Estimated by a model fitted to DFT

Formula; Theory; Remark; Result
AlB2-type YSi2(10-11)/Na(110) interface; ML-r2SCAN+rVV10; -; work of separation (WoS) 0.89 J m⁻²
Al(100)/WN(10-12) interface; ML-r2SCAN+rVV10; -; work of separation (WoS) 3.93 J m⁻²
Ta5Si3(110)/PbSe(110) interface; ML-r2SCAN+rVV10; this method failed a lab check: work of separation; work of separation (WoS) 2.36 J m⁻²
Ta(110) on La-ended La2SiO5(010); ML-r2SCAN+rVV10; this method failed a lab check: a work of adhesion's change between two substrates; interfacial cleavage energy 1.75 J m⁻²
P63mc CdS(10-10) on I4/m Ga2Te5(100); ML-r2SCAN+rVV10; -; work of separation (WoS) 0.35 J m⁻²
Ce(001) on MgO(001); ML-r2SCAN+rVV10; this method failed a lab check: a work of adhesion's change between two substrates; interfacial cleavage energy 0.77 J m⁻²
Cr(111)/TaIr3(111) interface; ML-r2SCAN+rVV10; -; work of separation (WoS) 4.3 J m⁻²
KCl(110)/AgCu2PS4(010) interface; ML-r2SCAN+rVV10; -; work of separation (WoS) 0.31 J m⁻²